Machine-learning estimates, not calculations

Pm-3m BaMoO3(100) on Pm-3m CsPbCl3(100) by ML-predicted r2SCAN+rVV10 (remark: this method failed a lab check: work of separation) -> work of separation 1.27 J/m²
Pmn2_1 TaIrTe4(001) deposited on P-6m2 ZrTe(11-20) by ML-predicted r2SCAN+rVV10 -> work of separation 0.9 J/m²
Fm-3m ScSb(100) deposited on P4_2/nmc ZrO2(001) by ML-predicted r2SCAN+rVV10 (remark: this method failed a lab check: work of separation) -> work of separation 0.92 J/m²
Pnma PbBr2(100) deposited on Cmcm InI(010) by ML-predicted r2SCAN+rVV10 -> work of separation 0.2 J/m²
Fm-3m CoSi2(110) on P2/c InTaO4(110) by ML-predicted r2SCAN+rVV10 (remark: this method failed a lab check: work of separation) -> work of separation 1.57 J/m²
I4/mmm Gd2BiO2(001) deposited on Fd-3m ZrW2(111) by ML-predicted r2SCAN+rVV10 -> work of separation 3.35 J/m²
I4/mmm HfH2(101) deposited on P6_3/mmc BN(0001) by ML-predicted r2SCAN+rVV10 (remark: this method failed a lab check: work of separation) -> work of separation 0.34 J/m²
P6/mmm TiB2(0001) deposited on Pm-3m HfIr3(100) by ML-predicted r2SCAN+rVV10 -> work of separation 6.8 J/m²
Sn(100) on Mo2C(111) (ζ-Fe2N structure) by ML-predicted r2SCAN+rVV10 (remark: this method has passed no lab check, and failed one on pairs that react) -> work of separation 2.55 J/m²
Fm-3m NbC(100) deposited on Fm-3m NiSi2(110) by ML-predicted r2SCAN+rVV10 -> work of separation 1.75 J/m²
P63/mmc Be(0001) on F-43m CdSe(111)A by ML-predicted r2SCAN+rVV10 (remark: this method failed a lab check: work of separation) -> work of separation 0.78 J/m²
P-3m1 Ta2C(0001) on Pnma GdScO3(100) by ML-predicted r2SCAN+rVV10 (remark: this method failed a lab check: work of separation) -> work of separation 2.47 J/m²
Pm-3n W(110) deposited on P2_1/m Zn3Mo2O9(001) by ML-predicted r2SCAN+rVV10 (remark: this method failed a lab check: work of separation) -> work of separation 2.58 J/m²
I4/mcm TiSb2(112) deposited on P4/mmm MnGa(001) by ML-predicted r2SCAN+rVV10 -> work of separation 2.65 J/m²
Fddd TiSi2(111) on Fm-3m NaCl(100) by ML-predicted r2SCAN+rVV10 (remark: this method failed a lab check: work of separation) -> work of separation 0.25 J/m²
Cmcm BaPd(111) deposited on C2/m CuAl(10-1) by ML-predicted r2SCAN+rVV10 -> work of separation 2.19 J/m²
P4/mmm TiAlN2(110) [rock salt (100)] on P-3m1 Co2AlSi2(01-11) by ML-predicted r2SCAN+rVV10 -> work of separation 1.62 J/m²
R-3m CuInO2(01-12) on F-43m LuNiSb(110) by ML-predicted r2SCAN+rVV10 -> work of separation 1.99 J/m²
Cmmm Nb5B6(010) deposited on Fm-3m TaC(100) by ML-predicted r2SCAN+rVV10 -> work of separation 5.47 J/m²
Fm-3m YSe(100) deposited on F-43m BP(100) by ML-predicted r2SCAN+rVV10 (remark: this method failed a lab check: work of separation) -> work of separation 1.67 J/m²
Ccce AuSn4(110) on P6/mmm TiB2(10-12) by ML-predicted r2SCAN+rVV10 -> work of separation 2.48 J/m²
P42/mnm FeF2(001) on P42/mnm MnF2(100) by ML-predicted r2SCAN+rVV10 -> work of separation 0.87 J/m²
Pm-3n V3Sb(111) deposited on P6_3/mmc GaS(0001) by ML-predicted r2SCAN+rVV10 (remark: this method failed a lab check: work of separation) -> work of separation 1.08 J/m²
Pm-3m RuAl(100) on Pnma YCuS2(100) by ML-predicted r2SCAN+rVV10 (remark: this method failed a lab check: work of separation) -> work of separation 2.59 J/m²